Approximate values from a learned model for known or invented materials (not first-principles results):

1. TaFe2AsC2O12 [Pc]: ML-r2SCAN modulus of elasticity in shear 37.1 GPa
2. MgTiN2 [#33], (Ti_Mg + Mg_Ti) defect complex, charge: 0: ML-r2SCAN formation energy of a close antisite pair 1.50 eV
3. KRb3Sc5H3S11 [#8]: ML-r2SCAN electronic part of the relative permittivity at the r²SCAN level 4.78
4. BaTi4PdO11 [#11]: ML-r2SCAN electron effective mass 4.0 m_e